Surrogate-model predictions

| crystal | method | remark | result |
|---|---|---|---|
| α-Co2Si(100)/trigonal CaMg2N2(10-11) interface | ML-r2SCAN+rVV10 | this method failed a lab check: work of separation | interface separation energy 2.6 J/m² |
| Fm-3m HgPo(110) on I4/mmm TiGa3(112) | ML-r2SCAN+rVV10 | - | interface separation energy 1.4 J/m² |
| cubic LaZn(110)/orthorhombic Ba2ZnBi2(011) interface | ML-r2SCAN+rVV10 | this method failed a lab check: work of separation | interface separation energy 1.2 J/m² |
| hexagonal Mg(10-11)/face-centered cubic Al(100) interface | ML-r2SCAN+rVV10 | - | interface separation energy 1.7 J/m² |
| β-Co(100)/hexagonal YCu5(10-10) interface | ML-r2SCAN+rVV10 | - | interface separation energy 3.3 J/m² |
| tetragonal MoO2(101)/corundum-type Cr2O3(01-12) interface | ML-r2SCAN+rVV10 | this method failed a lab check: work of separation | interface separation energy 3.4 J/m² |
| cubic Si(100)/monoclinic BiO2(100) interface | ML-r2SCAN+rVV10 | - | interface separation energy 3.7 J/m² |
| Ba(110) in contact with Ta3N5(011) (pseudobrookite structure) | ML-r2SCAN+rVV10 | this method failed its lab check | work of interfacial separation per unit area 2 J/m² |
| Fd-3m LuIr2(111) on Im-3m Cs(111) | ML-r2SCAN+rVV10 | - | interface separation energy 1.1 J/m² |
| L12 NbRh3(110)/cubic SrHg(111) interface | ML-r2SCAN+rVV10 | - | interface separation energy 2.6 J/m² |
| α-Co2Si(100)/cubic LiCl(100) interface | ML-r2SCAN+rVV10 | this method failed a lab check: work of separation | interface separation energy 1 J/m² |
| Pm-3m HoRh(100) on P4/nmm BaHCl(001) | ML-r2SCAN+rVV10 | this method failed a lab check: work of separation | interface separation energy 0.7 J/m² |
| hexagonal Pt2Si3(0001)/cubic BaNbO3(100) interface | ML-r2SCAN+rVV10 | - | interface separation energy 1.6 J/m² |
| cubic SrTiO3(110)/monoclinic BaTi2O5(10-1) interface | ML-r2SCAN+rVV10 | - | interface separation energy 1.6 J/m² |
| tetragonal BaS3(100)/monoclinic As2Te3(100) interface | ML-r2SCAN+rVV10 | - | interface separation energy 0.3 J/m² |
| fcc Cu(100)/hexagonal YSi2(10-10) interface | ML-r2SCAN+rVV10 | - | interface separation energy 2.7 J/m² |